ML-r²SCAN gives MgV4Ir5 (P4212, tetragonal) a states at Fermi level with spin-orbit coupling of 0.72 per eV per atom.